Machine-learned estimates follow: all values approximate what the named method would give, and none is a calculation or measurement. Some random noise has been added.

Within ML-predicted r2SCAN, the solute segregation energy (energy with the dopant at its preferred interface site less that with it in the semiconductor) for an extra nickel atom between lattice sites sitting between the Lu<sub>5</sub>Si<sub>3</sub> (relaxed from COD 7222809) film and the Si (100) surface (remark: an idealized interface) comes to -1.82 eV.
Q: What is the ML-predicted r2SCAN interface segregation energy (lowest-energy interface site minus semiconductor bulk site) for the Hf_i defect where Ru (hcp) meets Si (110) (remark: an idealized interface)? A: about -2.32 eV.
We consider chlorine at an interstitial site in the interfacial region of W/Ge (100) (remark: an idealized interface), for which the ML-predicted r2SCAN energy of segregation (dopant at the optimal interface site minus dopant in the semiconductor) is -3.3 eV.
Note that the ML-predicted r2SCAN energy of segregation (dopant at the optimal interface site minus dopant in the semiconductor) for bismuth at a site normally held by Si at the buried interface of Cu (fcc)-covered Si (110) (remark: an idealized interface) is -1.08 eV.
Our ML-predicted r2SCAN estimate of the bulk-to-interface segregation energy for the cobalt interstitial at the boundary between SiGe (100) and a film of Cr (remark: an idealized interface) is about -2.32 eV.
In the ML-predicted r2SCAN description of ScCo on Si (110) with nickel at an interstitial site at the interface (remark: an idealized interface), the minimum segregation energy (interface minus semiconductor interior, at the most favourable site) is about -1.0 eV.
